Surrogate-model predictions

ML-estimated HSE06 run on GaAs (F-43m), migration of interstitial Re, zinc-blende, charge -1 finished: migration enthalpy = 1.13 eV
estimated HSE06 run on AlN, Hf atom at an interstitial site with charge +4, wurtzite finished: migration energy = 1.86 eV
estimated HSE06 run on GaSb (F-43m), Si migration by the interstitial mechanism, zinc-blende, charge +2 finished: migration barrier = 0.95 eV
surrogate HSE06 run on In2O3 (Ia-3), Ge migration by the interstitial mechanism, bixbyite, charge +4 finished: migration enthalpy = 1.47 eV
surrogate r2SCAN run on LiTaO3 (R3c), Fe interstitial [0], rhombohedral finished: migration enthalpy = 0.85 eV
ML-predicted r2SCAN run on 4H-SiC, Cd_Si–V_Si pair, q = 0 finished: migration barrier = 4.94 eV
ML-estimated HSE06 run on Al2O3 (C2/m), P_O-V_O pair in charge state 0, θ-phase finished: hopping barrier for long-range diffusion = 3.54 eV
ML-r2SCAN run on rhombohedral LaAlO3, +1 state of the interstitial Br atom finished: activation energy for migration = 1.5 eV
ML-predicted HSE06 run on ZnO (P63mc), F atom at an interstitial site [+1], wurtzite finished: kinetic barrier to long-range diffusion = 1.9 eV
surrogate HSE06 run on ZrO2, Cr on interstitial sites, q = +3, tetragonal finished: kinetic barrier to long-range diffusion = 2.36 eV
ML-estimated HSE06 run on SiO2 (P3221), P_O bound to a nearest-neighbour O vacancy, q = -1, α-quartz finished: energy barrier for diffusion (excluding formation) = 4.99 eV
surrogate r2SCAN run on rutile GeO2, mobile interstitial Fe in charge state +3 finished: migration enthalpy = 0.89 eV